Values estimated by a neural network (not first-principles results).

ScIr₂/6H-SiC(0001) interface
functional: ML-r2SCAN with HSE06 band edges
remark: this method failed a lab check
Schottky barrier height for electrons: 1.15 eV

orthorhombic AlSi₂GeN₅ [Pnma, No. 62]
functional: ML-r2SCAN meta-GGA
static εr: 8.2

cubic Mn [P4₁32, No. 213], dilute Al solute
functional: ML-r2SCAN meta-GGA
solution energy relative to the elemental solute: -0.66 eV

triclinic Lu₄Zr₃O₁₂ [P1̄, No. 2]
functional: ML-r2SCAN meta-GGA
electronic part of the relative permittivity (εel): 4.31